Estimated by a model fitted to DFT

When P63mc BeO(10-10) on Cmce BaB2Se6(001) is calculated with ML-r2SCAN+rVV10, the work of separation is 0.3 J/m².
When tetragonal CoPt(001) grown on monoclinic HfO2(10-1) is calculated with ML-r2SCAN+rVV10 (remark: this method failed a lab check: work of separation), the work of separation is 1.7 J/m².
When hexagonal SrAg5(10-10) grown on hexagonal AlB2(10-11) is calculated with ML-r2SCAN+rVV10, the work of separation is 1.8 J/m².
When CaF2-type NiSi2(111) grown on face-centered cubic Pb(111) is calculated with ML-r2SCAN+rVV10, the work of separation is 1.4 J/m².
When Rh(001) on Li2O(110) (antifluorite structure) is calculated with ML-r2SCAN+rVV10 (remark: this method failed a lab check: a work of adhesion's change between two substrates), the work of separation is 1.6 J/m².
We ran ML-r2SCAN+rVV10 on cubic Co2MnSi(110) grown on orthorhombic Hf3AlN(001) and found that its work of separation is 3.6 J/m².
We ran ML-r2SCAN+rVV10 on fcc Cu(111) grown on tetragonal Mo2N(100) and found that its work of separation is 3.1 J/m².
We ran ML-r2SCAN+rVV10 on Fm-3m PbTe(110) on P-3m1 HfS2(0001) and found that its work of separation is 0.4 J/m².
When Fd-3m LiZn(110) on Pm-3n Nb3Sn(110) is calculated with ML-r2SCAN+rVV10, the work of separation is 2.9 J/m².
When the Zr(0001)/Mg-terminated KMgF3(001) interface is calculated with ML-r2SCAN+rVV10 (remark: this method failed a lab check: a work of adhesion's change between two substrates), the work of separation is 0.9 J/m².
We ran ML-r2SCAN+rVV10 on orthorhombic ZrSi(010) grown on orthorhombic Mo2C(010) and found that its work of separation is 3.7 J/m².
When P4/nmm ZrSiSe(001) on Fm-3m KI(100) is calculated with ML-r2SCAN+rVV10 (remark: this method failed a lab check: work of separation), the work of separation is 0.3 J/m².
When monoclinic Co2Al9(101) grown on cubic Rb2PbCl6(111) is calculated with ML-r2SCAN+rVV10 (remark: this method failed a lab check: work of separation), the work of separation is 1.8 J/m².
We ran ML-r2SCAN+rVV10 on P213 RhSi(110) on Pbam Bi2Al4O9(100) (remark: this method failed a lab check: work of separation) and found that its work of separation is 0.4 J/m².
We ran ML-r2SCAN+rVV10 on Fd-3m HfW2(111) on Pm-3m TiRu(110) and found that its work of separation is 5.2 J/m².
We ran ML-r2SCAN+rVV10 on H-phase Ti2AlN(0001) grown on tetragonal Ir3Si(001) and found that its work of separation is 6.9 J/m².
We ran ML-r2SCAN+rVV10 on face-centered cubic Pt(100) grown on cubic ScS(100) and found that its work of separation is 3.4 J/m².
We ran ML-r2SCAN+rVV10 on orthorhombic AgCuS(010) grown on cubic Ge(110) and found that its work of separation is 1.4 J/m².
We ran ML-r2SCAN+rVV10 on anti-K2NiF4-type Ca4P2O(001) grown on orthorhombic ZnCl2(010) and found that its work of separation is 1.1 J/m².
When orthorhombic TiGe2(010) grown on cubic C(100) is calculated with ML-r2SCAN+rVV10 (remark: this method failed a lab check: work of separation), the work of separation is 2.8 J/m².
We ran ML-r2SCAN+rVV10 on hexagonal Co(0001) grown on rhombohedral Ni3C(01-12) and found that its work of separation is 3.7 J/m².
When rhombohedral NaN3(01-12) grown on tetragonal TmOI(001) is calculated with ML-r2SCAN+rVV10, the work of separation is 0.2 J/m².
When hexagonal ScTe(10-11) grown on hexagonal YB2(10-10) is calculated with ML-r2SCAN+rVV10, the work of separation is 3.3 J/m².
When D0a Cu3Al(001) grown on tetragonal Nb5Si3(100) is calculated with ML-r2SCAN+rVV10, the work of separation is 3.2 J/m².
We ran ML-r2SCAN+rVV10 on body-centered cubic Li(110) grown on tetragonal Ba3In2O6(001) (remark: this method failed a lab check: work of separation) and found that its work of separation is 1.1 J/m².
We ran ML-r2SCAN+rVV10 on cubic CdS(100) grown on tetragonal Ba2CaWO6(110) and found that its work of separation is 1.2 J/m².
When α-W(110) grown on hexagonal CrSi2(10-10) is calculated with ML-r2SCAN+rVV10 (remark: this method failed a lab check: work of separation), the work of separation is 4.7 J/m².
We ran ML-r2SCAN+rVV10 on P21/c MoO2(010) on Fm-3m NiSi2(110) and found that its work of separation is 1.4 J/m².
We ran ML-r2SCAN+rVV10 on hexagonal Ti(0001) grown on cubic CoSi(111) and found that its work of separation is 5 J/m².
When P6/mmm LaZn5(10-10) on I-42d ZnGeP2(101) is calculated with ML-r2SCAN+rVV10 (remark: this method failed a lab check: work of separation), the work of separation is 2.2 J/m².
When tetragonal CuMnAs(100) grown on rhombohedral AgInO2(11-20) is calculated with ML-r2SCAN+rVV10 (remark: this method failed a lab check: work of separation), the work of separation is 1.8 J/m².
When cubic TiIr3(111) grown on rhombohedral Ni3C(11-23) is calculated with ML-r2SCAN+rVV10, the work of separation is 4.8 J/m².